ML estimates for real and hypothetical materials (not first-principles results).

Compound	Symmetry	Case	Method	Remark	Defect formation energy E^f for a mid-gap Fermi level [eV]
orthorhombic ordered CdTe$_{0.25}$Se$_{0.75}$	Pmm2, No. 25	Mn$_{\mathrm{Cd}}$ defect, optimal growth conditions for forming the defect	ML-r²SCAN+rVV10 with HSE06 band edges	further charges may be stable	0.01